formula, theory, Ec − EF at the interface [eV]
Ag(001) on InTaO4(−111) (wolframite structure), ML-r2SCAN+rVV10 with HSE06 band edges, 2.05
Sb(0001) on Si2N2O(110) (sinoite structure), ML-r2SCAN+rVV10 with HSE06 band edges, 4.26
Cu3Au(111)/ScPO4(100), ML-r2SCAN+rVV10 with HSE06 band edges, 2.20
Sb(0001)/ScPO4(100), ML-r2SCAN+rVV10 with HSE06 band edges, 2.07
In(101) on MgAl2O4(001) (spinel structure), ML-r2SCAN+rVV10 with HSE06 band edges, 2.96
Fe(110) on HfO2(100) (polar orthorhombic hafnia structure), ML-r2SCAN+rVV10 with HSE06 band edges, 1.93
Mo(110) on Si2N2O(110) (sinoite structure), ML-r2SCAN+rVV10 with HSE06 band edges, 3.81
Cr(110)/Li2O(111), ML-r2SCAN+rVV10 with HSE06 band edges, 4.99